Surrogate-model predictions:

Calculations on V3Zr on a-SiO2 with ML-r2SCAN (remark: a learned potential made the glass) yield a work per unit area to separate the interface without relaxation of 2.73 J/m².
Calculations on crystalline HfTaN2 on a-HfO2, with 7 O/nm² at the interface with ML-r2SCAN (remark: a learned potential made the glass) yield a work per unit area to separate the interface without relaxation of 5.05 J/m².
With ML-r2SCAN, we obtain for largely disordered LuNb on amorphous Al2O3 (remark: a learned potential made the glass) a work per unit area to separate the interface without relaxation of 4.42 J/m².
With ML-r2SCAN, we obtain for Co3Mo on a-Al2O3 (remark: a learned potential made the glass) a work per unit area to separate the interface without relaxation of 1.79 J/m².
With ML-r2SCAN, we obtain for crystalline W3Nb on a-ZrO2 (remark: a learned potential made the glass) a work per unit area to separate the interface without relaxation of 3.30 J/m².
With ML-r2SCAN, we obtain for Mg3Pt on a-HfO2, with 4.5 O/nm² at the interface (remark: a learned potential made the glass) a work per unit area to separate the interface without relaxation of 3.47 J/m².
Calculations on Ta3Ag on a-SiO2 with ML-r2SCAN (remark: a learned potential made the glass) yield a work per unit area to separate the interface without relaxation of 1.09 J/m².
With ML-r2SCAN, we obtain for largely disordered Pb3Ir on a-Al2O3, with 4.5 O/nm² at the interface (remark: a learned potential made the glass) a work per unit area to separate the interface without relaxation of 1.65 J/m².
Calculations on crystalline AgNi on a-HfO2 with ML-r2SCAN (remark: a learned potential made the glass) yield a work per unit area to separate the interface without relaxation of 0.99 J/m².
With ML-r2SCAN, we obtain for Y3Ta on a-SiO2 (remark: a learned potential made the glass) a work per unit area to separate the interface without relaxation of 3.48 J/m².
With ML-r2SCAN, we obtain for crystalline LaN on amorphous ZrO2 with 7 O/nm² between them (remark: a learned potential made the glass) a work per unit area to separate the interface without relaxation of 3.44 J/m².
Calculations on largely disordered Sc3Lu on a-HfO2, with 4.5 O/nm² at the interface with ML-r2SCAN (remark: a learned potential made the glass) yield a work per unit area to separate the interface without relaxation of 4.25 J/m².
With ML-r2SCAN, we obtain for Zn3Cu on a-Al2O3 (remark: a learned potential made the glass) a work per unit area to separate the interface without relaxation of 0.75 J/m².
With ML-r2SCAN, we obtain for crystalline CuNb on amorphous SiO2 (remark: a learned potential made the glass) a work per unit area to separate the interface without relaxation of 1.81 J/m².
With ML-r2SCAN, we obtain for Be3Co on a-ZrO2, with 4.5 O/nm² at the interface (remark: a learned potential made the glass) a work per unit area to separate the interface without relaxation of 3.90 J/m².
Calculations on Os3Ta on a-SiO2 with ML-r2SCAN (remark: a learned potential made the glass) yield a work per unit area to separate the interface without relaxation of 1.37 J/m².
Calculations on crystalline NbMo on a-HfO2 with ML-r2SCAN (remark: a learned potential made the glass) yield a work per unit area to separate the interface without relaxation of 2.59 J/m².
With ML-r2SCAN, we obtain for LuNb on a-HfO2, with 4.5 O/nm² at the interface (remark: a learned potential made the glass) a work per unit area to separate the interface without relaxation of 3.85 J/m².
Calculations on crystalline HfTi on a-HfSiO4 with ML-r2SCAN (remark: a learned potential made the glass) yield a work per unit area to separate the interface without relaxation of 3.40 J/m².
With ML-r2SCAN, we obtain for crystalline W3TaC4 on a-ZrO2 (remark: a learned potential made the glass) a work per unit area to separate the interface without relaxation of 1.93 J/m².
Calculations on Lu3Ni on amorphous HfO2 with ML-r2SCAN (remark: a learned potential made the glass) yield a work per unit area to separate the interface without relaxation of 3.96 J/m².
With ML-r2SCAN, we obtain for largely disordered Ca3Ba on amorphous Al2O3 with 2 O/nm² between them (remark: a learned potential made the glass) a work per unit area to separate the interface without relaxation of 2.88 J/m².
Calculations on Pt3W on a-SiO2 with ML-r2SCAN (remark: a learned potential made the glass) yield a work per unit area to separate the interface without relaxation of 0.48 J/m².
With ML-r2SCAN, we obtain for Tl3Hf on a-Al2O3, with 4.5 O/nm² at the interface (remark: a learned potential made the glass) a work per unit area to separate the interface without relaxation of 2.39 J/m².